Neither calculated nor measured, every value below is a machine-learned model's estimate of what the named method would find. Some random noise has been added.

Going by surrogate r2SCAN, the interfacial segregation energy (energy at the preferred interface site, taking the semiconductor interior as zero) for one B atom in an interstitial position at the interface between Sn (white tin) and Si(110) (remark: an idealized interface) should be -2.16 eV.
For Se occupying one Si site at the interface between Na and SiGe(001) (remark: an idealized interface), the bulk-to-interface segregation energy at the surrogate r2SCAN level of theory is -1.4 eV.
Based on surrogate HSE06, the binding energy of the added interstitial for the dopant-decorated vacancy N3V in silicon after capturing interstitial F (remark: all defects neutral) is estimated at 3.7 eV.
Question: For Ca at a site normally held by Si adjacent to the Sc-on-N substitution in Si2N2O, what is the neutral complex binding energy in surrogate HSE06? Answer: about 4.72 eV.
The surrogate HSE06 data give the neutral-pair binding energy (positive when the pair is more stable than its separate neutral parts) for the first-neighbour pair formed by Na on the Ge sublattice and an interstitial Na atom in Ge (Fd-3m) as 1.7 eV.
At the surrogate HSE06 level, the pairwise binding energy for a single O vacancy in the first coordination shell of one Pt atom in place of a host Zn atom in crystalline InGaZnO4, with Ga and Zn ordered in rows (remark: all defects neutral) is 1.4 eV.
Surrogate r2SCAN puts the interface segregation energy (lowest-energy interface site minus semiconductor bulk site) for CaGe on Si(110) with Ga occupying one Si site at the interface (remark: an idealized interface) at -0.3 eV.
The surrogate r2SCAN result for the interface segregation energy (lowest-energy interface site minus semiconductor bulk site) of an interface between Cr3Ge and SiGe(001) containing the S-on-Si substitution (remark: an idealized interface) is about -2.4 eV.
The interfacial segregation energy for Co at an interstitial site at the interface of Ti on Si(110) (remark: an idealized interface), according to surrogate r2SCAN, is -2.4 eV.
System: a defect pair in silicon with a substitutional Sr atom next to the P-on-Si substitution; functional: surrogate HSE06; complex binding energy (sum of the two neutral formation energies minus that of the neutral pair): 2.06 eV.
Turning to the interface between Ir(111) and ilmenite-type ZnTiO3(0001) containing an amount of Mn equivalent to 1/2 ML (remark: this method failed a lab check: a work of adhesion's change between two substrates), the surrogate r2SCAN+rVV10 relaxed separation work amounts to 2.79 J/m².
Note that the surrogate HSE06 incremental interstitial binding energy for Hf at an interstitial site attached to the Al4V complex in silicon (remark: all defects neutral) is 1.7 eV.
The surrogate HSE06 data give the neutral-pair binding energy for the Cr_i defect in the first coordination shell of the Nb-on-Ge substitution in SiGe as 2.31 eV.
This section concerns interstitial F at an interface site in the RhBi/Si(001) stack (remark: an idealized interface), whose segregation energy in surrogate r2SCAN is about -1.27 eV.
Method: surrogate r2SCAN; property: work of separation (relaxed, with the impurity staying on whichever surface gives the lower energy); structure: the Ru(0001)/Ti-ended tetragonal perovskite-type PbTiO3(100) stack with 12.2 atoms/nm² of F between the layers (remark: not checked against measurements); value: about 1.0 J/m2.
